Neural-network predictions for possibly hypothetical materials.

Calculations on monoclinic MnLa4OS6 [P2] with ML-DFT-r2SCAN yield a formation energy of -2.45 eV per atom.

Calculations on orthorhombic Mo2V2O11 [P212121] with ML-r²SCAN+U yield a formation energy of -2.05 eV per atom.

Calculations on triclinic SnNbTiSmB5 [P-1] with ML-DFT-r2SCAN yield a formation energy of -0.73 eV per atom.

Calculations on tetragonal ordered Ba0.5Ca0.5Cl2F8 [P422] with ML-r²SCAN+rVV10 yield a formation energy of -1.69 eV per atom.

Calculations on rhombohedral NbCrBa2O6 [R-3m] with ML-DFT-r2SCAN yield a formation energy of -3.03 eV per atom.

With ML-DFT-r2SCAN, we obtain for hexagonal Ru3Ni3SiP2 [P-62m] a formation energy of -0.50 eV per atom.

Calculations on orthorhombic NbRb2SbF12 [Cmcm] with ML-DFT-r2SCAN yield a formation energy of -3.10 eV per atom.

Calculations on tetragonal ordered Zn2Si0.5Sn0.5 [P4/mmm] with ML-DFT-r2SCAN yield a formation energy of 0.15 eV per atom.